Estimates, from a fitted model

Table. ML-estimated elastic stiffness c_11 [GPa].
Y0.9Ni0.1: 62
SrN1.92I0.08O6: 41.8
Zn0.4Ni0.6: 209
H3Sb2.8Ca4.2: 78
TeF6: 15.1
Ge0.048Al0.752Co6.32W0.88: 280
CuIr2S11Ti2Y2: 135
WFeZr: 271
Rb2AgSbBr6 (Fm-3m): 39.4
NbMnPb2O6: 174
Sn23Mn23Cu54: 126
CoNb (Im-3m): 265
NiMg: 125
Nb0.4Mo0.6: 385
SrSO3: 97
Ni7Ce6S16 (Fm-3m): 136
PdTiTa5: 309
Ag0.97Nb0.03: 127
ordered K0.5Li0.5I: 27.0
Cs2Ti0.9Sn0.1Br6: 17.6
CsCo2: 53
Ti0.0832Nb0.7488B2: 580
Mo3Sb6.5Te0.5: 184
ZnGdO3: 230